Source of all values: a machine-learned model estimating the named method's output, not calculations or measurements. Some random noise has been added.

If ML-predicted HSE06 is used for Cr on Si's site next to Ta on Si's site in zinc-blende SiGe (F-43m, an ordered alloy), the resulting association energy (neutral pair from neutral constituents, energy cost of separating the pair) is 1.4 eV.
For the relaxed work of separation of the Tl(0001)/MoSi2(001) interface with hydrogen at an areal density of 2.9 nm^-2 (remark: this method has passed no lab check, and failed one on pairs that react), ML-predicted r2SCAN+rVV10 yields 1.2 J/m².
We consider Re on B's site next to interstitial H in h-BN (P63/mmc), for which the ML-predicted HSE06 binding energy (positive if they attract) (between neutral defects) is 1.9 eV.
The short answer is that the ML-predicted HSE06 E_bind for neutral defects (isolated defects minus complex) for a vacancy of O next to As on La's site in hexagonal La2O3 (P-3m1) is 0.8 eV.
The predicted binding energy (positive if they attract) (between neutral defects) for the C-Ta pair (CO–TaGe) in α-quartz GeO2, using ML-predicted HSE06, is about 1.8 eV.
In the ML-predicted HSE06 description of Sc on Si's site next to interstitial Cl in diamond cubic Si (Fd-3m), the binding energy (positive if they attract) (between neutral defects) is about 2.80 eV.
Note on vanadium in an interstitial position complexed with Zn in an interstitial position in 2H-Se$_2$W (P6$_3$/mmc): pairing energy (neutral pair from neutral constituents, positive means attraction) with ML-predicted HSE06 is 0.7 eV.
Applied to tellurium on the Si sublattice at the junction of HfGe (FeB type) and Si(111) (remark: an idealized interface), ML-predicted r2SCAN gives the dopant segregation energy as -1.8 eV.
If ML-predicted HSE06 is used for a complex of one vacancy and one In and two As on adjoining lattice sites in α-Ge, the resulting vacancy-dopant cluster binding energy (amount by which the neutral cluster lies below all its isolated neutral parts) is about 4.3 eV.
ML-predicted HSE06 puts the pairing energy for neutral pair from neutral constituents (positive = bound) for Mn on Ge's site next to N on Ge's site in zinc-blende SiGe (F-43m, an ordered alloy) at 1.6 eV.
Within the ML-predicted HSE06 approximation, the binding energy (positive if they attract) (between neutral defects) for a cobalt substitutional on silicon adjacent to interstitial nickel in zincblende Si₀.₅Ge₀.₅ (F4̄3m, ordered alloy structure) takes the value 1.57 eV.
With the ML-predicted HSE06 functional, the association energy for neutral pair from neutral constituents (energy released on pairing) for the Ga-Sr pair (GaSi–SrSi) in 3C-silicon carbide (F-43m) works out to 0.2 eV.
As for In(101)/Al-terminated Ti2AlN(0001) with 5.8 oxygen atoms per square nanometre between film and substrate (remark: not checked against measurements), the relaxed work of adhesion with ML-predicted r2SCAN comes out at about 0.3 J/m².
